Estimates for ideal, clean interfaces

| formula | functional | remark | work of separation W$_{sep}$ [J m⁻²] |
|---|---|---|---|
| film of niobium triselenide (001) on aluminum arsenide (110) | ML-r2SCAN+rVV10 | this method failed a lab check: work of separation | 0.51 |
| film of calcium cyanamide (01$\bar{1}$2) on gadolinium aluminate (100) | ML-r2SCAN+rVV10 | - | 1.77 |
| film of tantalum carbide (100) on NbRu(101) | ML-r2SCAN+rVV10 | - | 3.63 |
| film of Ag$_2$SiS$_3$(10$\bar{1}$) on cadmium fluoride (111) | ML-r2SCAN+rVV10 | - | 0.53 |
| film of osmium(0001) on zirconium(10$\bar{1}$1) | ML-r2SCAN+rVV10 | - | 5.2 |
| Pm-3m SrMg(100) on P63/mmc Hf(0001) | ML-r2SCAN+rVV10 | - | 2.13 |
| film of iron palladium (001) on trigonal lanthanum oxide (0001) | ML-r2SCAN+rVV10 | this method failed a lab check: work of separation | 1.78 |
| film of zirconium trialuminide (001) on tetragonal yttrium disilicide (001) | ML-r2SCAN+rVV10 | - | 3.19 |
| film of nickel fluoride (100) on barium sulfide (100) | ML-r2SCAN+rVV10 | - | 0.76 |
| film of Ba$_2$ZrO$_4$(001) on lutetium orthovanadate (110) | ML-r2SCAN+rVV10 | - | 0.58 |
| B-type pentoxide-type tantalum pentoxide (110) covered by iron(110) | ML-r2SCAN+rVV10 | this method failed a lab check: a work of adhesion's change between two substrates | 1.39 |
| film of tungsten diboride (0001) on sodium antimonide (0001) | ML-r2SCAN+rVV10 | this method failed a lab check: work of separation | 1.42 |
| film of Hf$_3$Ge$_2$(100) on rubidium fluoride (100) | ML-r2SCAN+rVV10 | this method failed a lab check: work of separation | 0.93 |
| Cu(001) on Ga2O3(11−20) (corundum structure) | ML-r2SCAN+rVV10 | this method failed a lab check: a work of adhesion's change between two substrates | 1.47 |
| film of niobium ditelluride (10$\bar{1}$) on calcium pyrotantalate (100) | ML-r2SCAN+rVV10 | this method failed a lab check: work of separation | 0.54 |
| film of gold(110) on diplatinum silicide (100) | ML-r2SCAN+rVV10 | - | 3.01 |
| zirconia(001) (tetragonal zirconia type) covered by cadmium(0001) | ML-r2SCAN+rVV10 | this method failed a lab check: a work of adhesion's change between two substrates | 0.55 |
| P42/mnm RuO2(101) on Pm-3m HfRu(110) | ML-r2SCAN+rVV10 | - | 4.27 |
| Fm-3m Cu(110) on R-3m RbLaO2(0001) | ML-r2SCAN+rVV10 | this method failed a lab check: work of separation | 0.44 |
| film of tin monoxide (001) on cobalt sulfarsenide (010) | ML-r2SCAN+rVV10 | - | 1.2 |
| film of scandium monoselenide (100) on silver bromide (100) | ML-r2SCAN+rVV10 | this method failed a lab check: work of separation | 0.53 |
| film of hexagonal niobium nitride (10$\bar{1}$0) on PrMg$_2$(111) | ML-r2SCAN+rVV10 | - | 2.63 |
| film of titanium nitride (100) on silver aluminum telluride (110) | ML-r2SCAN+rVV10 | this method failed a lab check: work of separation | 0.66 |
| film of rhombohedral alumina(0001) on CaAgP(10$\bar{1}$0) | ML-r2SCAN+rVV10 | - | 1.92 |